ML estimates for known or invented materials

Q: What does ML-r²SCAN+rVV10 give for Tl(0001) on CaF2(111) (fluorite structure) (remark: this method failed a lab check)?
A: The work of separation W_sep is 0.3 J/m2.